melt-quenched amorphous Zr0.44Sb0.4Ge0.16 by ML-r2SCAN with HSE06's shift (remark: a learned potential made the glass; this method failed a lab check) => predicted Tauc gap 1.94 eV
Sc2Ge6Te3O8 (space group Cmmm, orthorhombic) by ML-HSE06 => predicted band gap 0.24 eV
IrScLiSb (space group F-43m, cubic), temperature: 300 by ML-r2SCAN => mean lattice thermal conductivity with one isotope of each element at 300 K by the Boltzmann equation in r2SCAN 7.3 W/(m K)
CuZn(110)/strontium fluoride (110) by ML-r2SCAN+rVV10 (remark: this method failed a lab check) => work of separation 0.43 J/m²
interface between V3Sn and silicon(001), with segregated Be by ML-r2SCAN => interface energy 0.63 J/m²
melt-quenched amorphous Te0.54Ge0.39P0.07 by ML-r2SCAN (remark: a learned potential made the glass) => static dielectric constant 29.6
Al10Ti4Ca6Sr5 (space group I4/mmm, tetragonal) by ML-r2SCAN => shear modulus 24.7 GPa
melt-quenched amorphous Se0.9Sb0.07Ge0.03 by an ML model of a learned potential => density 4.28 g/cm³
CrBe3N4 (space group P-43m, cubic) by ML-r2SCAN, quasi-harmonic to first order => mean linear thermal expansion at 300 K by r2SCAN 4.4 10⁻⁶/K
Mn2SnGePb2S8 (space group P-1) by ML-r2SCAN => hole mass 2.16 m_e
LiTl(CO)4 (space group P-43m) by ML-r2SCAN => mean electron mass 2.68 m_e
ZnCaGe2O6 (space group C2/c, monoclinic) by ML-r2SCAN => electronic permittivity 3.46
Hf (space group P63/mmc, hexagonal), dilute Mg impurity by ML-r2SCAN => heat of solution from its element 0.38 eV
Al4Mn4PaGe6 (space group Pnma, orthorhombic) by ML-PBEsol => bulk modulus 145 GPa
Zr(HPO3)2 (space group P-3m1) by ML-r2SCAN => mean electron mass 1.11 m_e
InRhAu14 (space group Pm-3m, cubic) by ML-r2SCAN => predicted band gap 0.00 eV
Ti6ON2 (space group Pnnm, orthorhombic) by ML-PBEsol => phonon-limited resistivity at 300 K 64 μΩ cm
SrMo4O8(PO4)2 (space group I-42m) by ML-r2SCAN+U => bulk modulus 71 GPa
Cu8Mg3Ca3O14 (space group P-1, triclinic) by ML-r2SCAN+U => shear modulus 63 GPa
hafnium diselenide (0001)/SrMg2Sb2(0001) junction by ML-r2SCAN+rVV10 (remark: this method failed a lab check) => work of separation 0.44 J/m²
melt-quenched amorphous La0.52Ta0.33Si0.15Ox by ML-r2SCAN (remark: a learned potential made the glass) => static dielectric constant 19.2
ZnOF (space group Pm, monoclinic) by ML-r2SCAN+U => energy of formation -1.73 eV/atom
amorphous Ga38Si18Se44 by ML-r2SCAN+D3 (remark: a learned potential made the glass) => predicted gap without tail states 1.84 eV
Sn3Cu4Zn2Y (space group P63/mmc, hexagonal) by ML-r2SCAN, quasi-harmonic to first order => mean linear thermal expansion at 300 K by r2SCAN 17.5 10⁻⁶/K
AgGeBS4 (space group I-4, tetragonal), Va_Ge defect by ML-HSE06 (remark: further charges may be stable) => transition level above valence band (0/-1) 1.77 eV
GeSi2O2 (space group P21, monoclinic) by ML-r2SCAN => predicted band gap 1.23 eV
melt-quenched amorphous Se0.54Te0.29Ga0.15Si0.02 by ML-HSE06 (remark: a learned potential made the glass) => predicted gap without tail states 1.52 eV
platinum(100)/1L-PbI2 by ML-r2SCAN+rVV10 => unrelaxed work of separation 1.54 J/m²
LaCu6Ga4 (space group P-6m2) by ML-r2SCAN => energy of formation -0.26 eV/atom
TiCdNa2F8 (space group Cmmm, orthorhombic) by ML-r2SCAN => hole mass 4.9 m_e
FeV gate on hafnium oxide by ML-r2SCAN (remark: a learned potential made the glass) => unrelaxed work of separation 3.10 J/m²
melt-quenched amorphous Ga0.75Ta0.13Ge0.12Ox by ML-r2SCAN+rVV10 (remark: a learned potential made the glass) => Young's modulus 102 GPa